Estimates, from a fitted model

ML-estimated heat conductivity [W/(m K)]
Gd$_3$AlO$_6$ | 3.06
Zn$_3$S$_4$ | 2.48
K$_2$TiAg$_8$S$_7$ | 0.279
MnCl (manganese monochloride) | 2.65